Surrogate-model predictions

Crystal; System; Theory; Result
bromellite (BeO); Si(Be)-Cl(i) associate; estimated DFT-HSE06; pair binding energy (Si(Be)⁻² + Cl(i)⁻³ ⇌ (Si(Be)-Cl(i))⁻⁵, energy cost of separating the pair) 1.08 eV
rhombohedral YOF; Ca(i) diffusion, q=+2; ML-estimated DFT-r2SCAN; migration barrier 1.82 eV